Machine-learning estimates, not calculations

## Ce(111) on CaMoO4(112) (scheelite structure)
surrogate r²SCAN+rVV10 results
remark: this method failed a lab check: a work of adhesion's change between two substrates
work of interfacial separation per unit area: 2.05 J/m²

## cubic TiRe(111) with a rhombohedral Ti$_{2}$O$_{3}$(0001) overlayer
surrogate r²SCAN+rVV10 results
interface separation energy: 3.05 J/m²

## hexagonal Ta$_{5}$N$_{6}$(10$\bar{1}$0) with a cubic ErMg(100) overlayer
surrogate r²SCAN+rVV10 results
interface separation energy: 4.69 J/m²

## Cmcm Al2TiO5(010) on Pm-3m KMgF3(110)
surrogate r²SCAN+rVV10 results
interface separation energy: 1.2 J/m²

## orthorhombic ZrGe$_{2}$(001) with a cubic PrH$_{2}$(110) overlayer
surrogate r²SCAN+rVV10 results
interface separation energy: 1.49 J/m²

## NiAl(110) coating on B-terminated aluminium diboride-type ScB$_{2}$(0001)
surrogate r²SCAN+rVV10 results
remark: this method has passed no lab check, and failed one on pairs that react
work of interfacial separation per unit area: 4.06 J/m²

## SiO$_{2}$(100) (I$\bar{4}$2d) with an orthorhombic ZrSi(001) overlayer
surrogate r²SCAN+rVV10 results
remark: this method failed a lab check: work of separation
interface separation energy: 2.25 J/m²

## monoclinic Al$_{2}$O$_{3}$(100) with a hexagonal YGa$_{2}$(0001) overlayer
surrogate r²SCAN+rVV10 results
remark: this method failed a lab check: work of separation
interface separation energy: 0.89 J/m²